# Estimates from a network trained on simulations for materials that may not exist (not first-principles results)

| formula | space group | system | method | energy of formation [eV] |
|---|---|---|---|---|
| Na2SnGeS5 | R3m, #160 | neutral vacant S site, S-rich | ML-DFT-r2SCAN | 0.84 |